Rough figures, taken from calculations and perturbed at random.

Property: hole barrier from LaScO3 into BP; system: the orthorhombic LaScO3(100)/cubic BP(110) heterointerface; approximate r2SCAN+rVV10 with HSE06 band edges value: -2.8 eV.
In this work, the hole barrier from La2SiO5 into PtO2 for P21/c La2SiO5(010) on Pnnm PtO2(110) at the approximate r2SCAN+rVV10 with HSE06 band edges level is about -0.65 eV.
When P63/mmc MnTe(0001) on I4/mmm Ba2ZrS4(110) is treated with approximate r2SCAN+rVV10 with HSE06 band edges, the hole barrier from MnTe into Ba2ZrS4 is 1.75 eV.
For the hole barrier from Ge2ON2 into AgScO2 of the orthorhombic Ge2ON2(110)/rhombohedral AgScO2(0001) heterointerface, approximate r2SCAN+rVV10 with HSE06 band edges yields -1.69 eV.
If you need the hole barrier from InP into IrAs3 for the cubic InP(110)/skutterudite IrAs3(110) heterointerface, approximate r2SCAN+rVV10 with HSE06 band edges gives about -1.91 eV.
The hole barrier from LuNiSb into HfPdSn that approximate r2SCAN+rVV10 with HSE06 band edges assigns to the cubic LuNiSb(110)/cubic HfPdSn(110) heterointerface is 0.09 eV.
Evaluating the hole barrier from HfZrO4 into BaF2 for the triclinic HfZrO4(001) [baddeleyite (001)]/cubic BaF2(111) heterointerface with approximate r2SCAN+rVV10 with HSE06 band edges gives about 2.26 eV.
For the hole barrier from TeO2 into Nd2O2S of the tetragonal TeO2(110)/trigonal Nd2O2S(0001) heterointerface (remark: 4f levels left out), approximate r2SCAN+rVV10 with HSE06 band edges yields -0.76 eV.
Approximate r2SCAN+rVV10 with HSE06 band edges | the orthorhombic SrSi6N8(010)/HfO2(010) (Pbca) heterointerface | hole barrier from SrSi6N8 into HfO2 | 1.8 eV
In this work, the hole barrier from ScNiBi into ScNiSb for the cubic ScNiBi(110)/cubic ScNiSb(110) heterointerface at the approximate r2SCAN+rVV10 with HSE06 band edges level is 0.09 eV.
Based on approximate r2SCAN+rVV10 with HSE06 band edges, the hole barrier from RbCl into CuAlS2 for Fm-3m RbCl(110) on I-42d CuAlS2(110) is estimated at -1.79 eV.
When the tetragonal CaO2(001)/cubic Cu3VS4(100) heterointerface is treated with approximate r2SCAN+rVV10 with HSE06 band edges, the hole barrier from CaO2 into Cu3VS4 is -1.5 eV.
